trigonal ordered Cd0.125Zn0.875O [P3m1], T = 300 K by ML-r2SCAN => κ-weighted median phonon relaxation time 23.7 ps
monoclinic RbYSe3 [P21/c], T = 300 K by ML-r2SCAN+rVV10 => κ-weighted median phonon relaxation time 6.7 ps
Na4HfSe4 [I-42m], at 300 K by ML-r2SCAN+rVV10 => κ-weighted median phonon relaxation time 10.8 ps
tetragonal ordered Hg0.5Zn0.5S [I-42d], T = 300 K by ML-r2SCAN+rVV10 => κ-weighted median phonon relaxation time 11.0 ps